At the ML-r²SCAN+U level, LiAlCr4O8 (I-4) shows a formation energy of -2.55 eV per atom.
At the ML-r2SCAN level, Y3Sm9Se8S4 (C2/m) (remark: without LO-TO splitting) shows a highest zone-center phonon of 279 cm⁻¹.